Estimates, from a fitted model

Columns: ML-estimated band gap E_g [electron volts]; ML-estimated thermal conductivity λ [W/m·K]; ML-estimated Debye temperature [K]; ML-estimated bulk modulus [gigapascals]
Cs$_{1.9}$Rb$_{0.1}$TiF$_{6}$ = 5.82 1.2 200 20.6
Mn$_{0.6}$Ge$_{2.4}$NiNb$_{2}$O$_{9}$ = 1.91 2.2 470 130
Rb$_{0.205}$Cu$_{1.845}$Mn$_{0.98}$Sn$_{0.99}$Se$_{4}$ = 1.24 1.8 210 48.4
Ca$_{2.98}$Sm$_{1.02}$Bi$_{3}$ = 0.19 1.1 190 42.2
GeSe$_{1.9}$S$_{0.1}$O$_{6}$ = 5.23 4.1 340 37.1
AsBr0.15Cl2.85 = 4.26 0.74 150 8.2
Na$_{0.92}$Li$_{0.08}$Cl = 8.30 3.5 320 25.5
Tb2RbAsS7 (No. 15) = 2.42 0.9 240 34.2
Cu1.82Ag0.18ZnSnSe4 (I-4) = 0.99 2.6 240 59
SnAg$_{2}$EuSe$_{4}$ = 1.53 0.53 160 38.5
LiBaPO$_{4}$ = 7.37 2.1 400 67
Dy$_{4}$S$_{4}$O$_{3}$ = 2.45 3.3 300 94
NaLa$_{3}$GeS$_{7}$ = 2.86 1.0 290 59
Na$_{7}$CsSi$_{2}$O$_{8}$ = 5.14 1.5 430 57
La$_{2}$SeO$_{6}$ (C2/c) = 4.61 3.3 370 115
Al$_{4}$Sr$_{6}$B$_{14}$O$_{33}$ = 5.62 3.0 510 80
PbK$_{2}$Br$_{6}$ = 2.24 0.48 120 13.7
Ba3Al2P4 = 1.78 1.5 280 46.0
NaGeScS$_{4}$ = 2.52 1.8 280 36.5
Ru$_{2}$V$_{4}$O$_{13}$ = 1.06 5.4 430 93
BaCe$_{2}$O$_{4}$ = 3.01 1.8 330 90
Cs2Hg3(SnS4)2 = 2.60 0.49 150 20.0
Rb2AgBiBr3.19I2.81 = 2.03 0.30 130 20.6
ZrSeO = 2.30 4.9 360 125
Cs2RbBiCl6 = 3.34 0.38 140 15.4
LiZn$_{0.9}$Cd$_{0.1}$As = 1.33 3.7 370 57
Ni$_{0.97}$Al$_{0.03}$O = 3.84 21 600 193
BiTiPO$_{5}$ = 2.65 1.8 380 82
CsH$_{8}$O$_{4}$F (P2$_{1}$/c) = 6.61 1.0 260 15.5
MgO0.95S0.05 (Fm-3m) = 7.16 21 900 155
SmRb$_{2}$I$_{5}$ = 3.26 0.44 110 11.3
SrKSF = 4.63 2.8 310 41.3